Note: every value here is a machine-learned estimate of the named method's result; none was calculated or measured. Some random noise has been added.

For an extra lithium atom between lattice sites at the interface of SiGe(100) with an overlayer of Ga (remark: an idealized interface), ML-estimated DFT-r2SCAN gives the dopant segregation energy (positive if the dopant prefers the semiconductor interior to every interface site) as -0.8 eV.
If you need the segregation energy (minimum dopant energy over interface sites minus its energy within the semiconductor) for substitutional carbon on the Si site at the amorphous Sc₀.₉Hf₀.₁O₁.₅₅/Si(100) interface (remark: an idealized interface; a learned potential made the glass), ML-estimated DFT-r2SCAN gives about -1.1 eV.
The ML-estimated DFT-HSE06 prediction for the binding energy Eb (neutral pair from neutral constituents, positive means attraction) of the gold–molybdenum complex (Auᵢ–Moᵢ) in silicon-I is 0.9 eV.
Question: For H on Si's site next to S on Ge's site in zinc-blende SiGe (F-43m, an ordered alloy), what is the E$_{b}$ (neutral pair from neutral constituents, > 0 is attractive) in ML-estimated DFT-HSE06? Answer: 2.9 eV.
Using ML-estimated DFT-r2SCAN, we find that the segregation energy (energy change on moving the dopant from inside the semiconductor to its most stable interface site) for one zirconium atom in an interstitial position at the boundary between Ge(100) and a film of YGe (CrB type) (remark: an idealized interface) is about -1.1 eV.
Density functional theory with ML-estimated DFT-r2SCAN puts the relaxed work of separation (cost per unit area of detaching the film, with the impurity on the more favourable face) for an interface holding oxygen impurities at 6.8e14 cm⁻² between Pd(111) and Si₃N₄(101̄0) (β-silicon nitride structure) (remark: not checked against measurements) at 1.78 J m⁻².
The ML-estimated DFT-HSE06 number for the full dissociation energy (cost of separating the cluster into a vacancy and individual dopants, all neutral) of the TeSe2V cluster in silicon is 8.3 eV.
Using ML-estimated DFT-r2SCAN, we find that the interfacial work of separation (both surfaces relaxed, impurity retained by the one that binds it more strongly) for Cu(111) on TiSi-terminated Ti₅Si₃(0001) (Mn5Si3 structure) with boron at an areal density of 10.5 nm^-2 between them (remark: not checked against measurements) is about 3.08 J m⁻².
Note on the H_i defect placed at the HfIr₃-on-Si(111) interface (remark: an idealized interface): bulk-to-interface segregation energy with ML-estimated DFT-r2SCAN is -0.8 eV.
Turning to interstitial nitrogen at the plane of contact between ErAu (relaxed from COD 1510124) and Si(111) (remark: an idealized interface), the ML-estimated DFT-r2SCAN segregation energy (minimum dopant energy over interface sites minus its energy within the semiconductor) amounts to -2.1 eV.
For the nearest-neighbour configuration of bismuth on the W sublattice and the As_Se substitutional defect in WSe₂ monolayer, the ML-estimated DFT-HSE06 neutral binding energy (referenced to the two isolated neutral defects, positive if pairing is favoured) is 0.67 eV.
